Surrogate-model predictions

- tetragonal TaO2(100) on a rhombohedral La4Ti3O12(0001) substrate: surrogate r2SCAN+rVV10 (remark: this method failed a lab check: work of separation) work of separation 0.88 J m-2
- Im-3m Fe(110) on Pbcn Mo2C(010): surrogate r2SCAN+rVV10 work of separation 4.56 J m-2
- P63/mmc C(0001) on P63/mmc Li3P(10-10): surrogate r2SCAN+rVV10 (remark: this method failed a lab check: work of separation) work of separation 0.27 J m-2
- fcc Pt(100) on a cubic Ge(100) substrate: surrogate r2SCAN+rVV10 (remark: this method failed a lab check: work of separation) work of separation 4.37 J m-2
- hexagonal Ti2GaC(0001) on a trigonal La2O3(0001) substrate: surrogate r2SCAN+rVV10 (remark: this method failed a lab check: work of separation) work of separation 2.21 J m-2
- Cu3Au(111)/Ti-ended PbTiO3(100) (tetragonal perovskite type) interface: surrogate r2SCAN+rVV10 (remark: this method failed a lab check: a work of adhesion's change between two substrates) work of separation 0.98 J m-2
- monoclinic Pd7Se2(100) on a cubic Rb2S(111) substrate: surrogate r2SCAN+rVV10 (remark: this method failed a lab check: work of separation) work of separation 0.76 J m-2
- CrB-type NiB(010) on a trigonal Sc2C(0001) substrate: surrogate r2SCAN+rVV10 work of separation 3.69 J m-2
- hexagonal Hf5Al3N(10-10) on a cubic RuSi(110) substrate: surrogate r2SCAN+rVV10 (remark: this method failed a lab check: work of separation) work of separation 4.04 J m-2
- tetragonal ThOTe(001) on a tetragonal PbF4(001) substrate: surrogate r2SCAN+rVV10 work of separation 1.58 J m-2
- cubic GaAs(100) on a scheelite-type SrZnF4(001) substrate: surrogate r2SCAN+rVV10 work of separation 0.93 J m-2
- Fm-3m Cs2TeBr6(100) on F-43m GaP(100): surrogate r2SCAN+rVV10 work of separation 0.25 J m-2
- cubic TiRu(100) on a tetragonal CuInS2(110) substrate: surrogate r2SCAN+rVV10 (remark: this method failed a lab check: work of separation) work of separation 2.56 J m-2
- tetragonal WSi2(110) on a tetragonal YSi2(103) substrate: surrogate r2SCAN+rVV10 work of separation 2.41 J m-2
- Ir(001)/MgSiN2(100) (β-NaFeO2 type) interface: surrogate r2SCAN+rVV10 (remark: this method failed its lab check) work of separation 2.88 J m-2
- hexagonal LaCu2(0001) on an orthorhombic La3TaO7(110) substrate: surrogate r2SCAN+rVV10 (remark: this method failed a lab check: work of separation) work of separation 1.03 J m-2
- orthorhombic BaSi2O5(100) on a hexagonal ZnS(0001)A substrate: surrogate r2SCAN+rVV10 work of separation 0.19 J m-2
- cubic Pd3Sn(110) on a fluorite-type NiSi2(110) substrate: surrogate r2SCAN+rVV10 work of separation 3.44 J m-2
- CuZn(110)/HfO2(−111) (baddeleyite structure) interface: surrogate r2SCAN+rVV10 (remark: this method failed a lab check: a work of adhesion's change between two substrates) work of separation 0.94 J m-2
- hexagonal ScAl3C3(0001) on a rhombohedral NaBiO3(0001) substrate: surrogate r2SCAN+rVV10 work of separation 3.68 J m-2
- tetragonal AgInSe2(110) on a tetragonal Cu2CdSiTe4(110) substrate: surrogate r2SCAN+rVV10 work of separation 0.67 J m-2
- P4/nmm ZrS(001) on Im-3m Li(111): surrogate r2SCAN+rVV10 work of separation 0.93 J m-2
- orthorhombic BaPd(010) on a hexagonal MnSb(10-10) substrate: surrogate r2SCAN+rVV10 work of separation 1.23 J m-2
- hexagonal ScTe(10-11) on a CsCl-type LiTl(110) substrate: surrogate r2SCAN+rVV10 work of separation 1.04 J m-2
- hexagonal Co(0001) on an orthorhombic RuB2(001) substrate: surrogate r2SCAN+rVV10 work of separation 2.98 J m-2
- Rh(001)/Sr-ended SrHfO3(101) (orthorhombic perovskite type) interface: surrogate r2SCAN+rVV10 (remark: this method failed a lab check: a work of adhesion's change between two substrates) work of separation 1.33 J m-2
- Pnma BaBr2(001) on P-3m1 BaMg2Sb2(0001): surrogate r2SCAN+rVV10 work of separation 0.7 J m-2
- pyrite-type PdAs2(110) on a hexagonal WN(10-12) substrate: surrogate r2SCAN+rVV10 work of separation 3.22 J m-2
- fcc Cu(111) on a hexagonal Ti(10-11) substrate: surrogate r2SCAN+rVV10 work of separation 3.97 J m-2
- P41212 Ti5Si4(101) on Pm-3m LaSn3(110): surrogate r2SCAN+rVV10 work of separation 2.33 J m-2
- Mo(110) on TiAl-ended Ti3AlN(111) (antiperovskite structure): surrogate r2SCAN+rVV10 (remark: this method has passed no lab check, and failed one on pairs that react) work of separation 5.15 J m-2
- P63/mmc Mg(10-10) on P6/mmm SrPd5(0001): surrogate r2SCAN+rVV10 work of separation 3.87 J m-2